These calculated values have been blurred a little, so none is exact

silicon, Au occupying one Si site as a nearest neighbour of Te occupying one Si site
functional: approximate HSE06
0/-1 thermodynamic level below the CBM: 0.11 eV

rhombohedral perovskite LaAlO3, Mg at an Al site beside substitutional Ca on the La sublattice
functional: approximate HSE06
remark: the host may rearrange around Ca_La–Mg_Al(+1)
+1/0 thermodynamic level below the CBM: 4.8 eV

orthorhombic Si2N2O, H_i interstitial beside the oxygen vacancy
functional: approximate HSE06
remark: v_O–H_i(+3) is lower with its parts further apart; the atom fills the vacancy
depth of the +3/+1 level below the CBM: 6.83 eV

hexagonal BN, Mg_B-Si_B pair
functional: approximate HSE06
E_C − ε(+1/0): 4.47 eV

2H-AlN, nearest-neighbour configuration of one Be atom in place of a host Al atom and a vacancy on the N sublattice
functional: approximate HSE06
transition level below conduction band (0/-1): 0.51 eV

monoclinic HfO2, Sr on Hf's site next to W on Hf's site
functional: approximate HSE06
0/-1 transition level relative to the CBM (downward): 2.86 eV

4H-SiC, substitutional Ga on the Si site directly beside one Mg atom in place of a host Si atom
functional: approximate HSE06
depth of the 0/-1 level below the CBM: 2.09 eV

diamond, As_C-H_i pair
functional: approximate HSE06
remark: As_C–H_i(+2) is lower with its parts further apart
+2/+1 level below the conduction band minimum: 4.51 eV